Estimates for ideal, clean interfaces

At the ML-predicted r²SCAN+rVV10 level, TaAs(001) deposited on BaSe(100) (remark: this method failed a lab check: work of separation) shows an ideal work of separation (W_sep) of 1.35 J/m2.
At the ML-predicted r²SCAN+rVV10 level, Cr2AlC(0001) deposited on Tm(0001) shows an ideal work of separation (W_sep) of 3.86 J/m2.
At the ML-predicted r²SCAN+rVV10 level, a CuZn(110)/ZrSi(111) (FeB structure) stack (remark: this method has passed no lab check, and failed one on pairs that react) shows a separation work of 2.68 J/m2.
At the ML-predicted r²SCAN+rVV10 level, Pm-3m PdCu3(100) on Pnma Ni2Si(100) shows an ideal work of separation (W_sep) of 3.74 J/m2.
According to ML-predicted r²SCAN+rVV10, P-62m Pt2Ge(10-11) on I4/mcm Zr2Si(001) has an ideal work of separation (W_sep) of 4.66 J/m2.
According to ML-predicted r²SCAN+rVV10, Zr5Al3C(10-10) deposited on orthorhombic SrZrO3(001) (remark: this method failed a lab check: work of separation) has an ideal work of separation (W_sep) of 2.05 J/m2.
At the ML-predicted r²SCAN+rVV10 level, LaGa2(0001) deposited on K2SiF6(111) (remark: this method failed a lab check: work of separation) shows an ideal work of separation (W_sep) of 0.31 J/m2.
At the ML-predicted r²SCAN+rVV10 level, TiGa3(001) deposited on PtSe2(0001) shows an ideal work of separation (W_sep) of 1.44 J/m2.
At the ML-predicted r²SCAN+rVV10 level, Pm-3n Mo3Ge(100) on F-43m BeTe(100) (remark: this method failed a lab check: work of separation) shows an ideal work of separation (W_sep) of 2.14 J/m2.
At the ML-predicted r²SCAN+rVV10 level, Fd-3m YPt2(100) on Cmcm ZrSi2(001) shows an ideal work of separation (W_sep) of 3.05 J/m2.
At the ML-predicted r²SCAN+rVV10 level, TaO2(100) deposited on ScPd3(111) shows an ideal work of separation (W_sep) of 2.11 J/m2.
At the ML-predicted r²SCAN+rVV10 level, InI(001) deposited on ZnCl2(110) shows an ideal work of separation (W_sep) of 0.45 J/m2.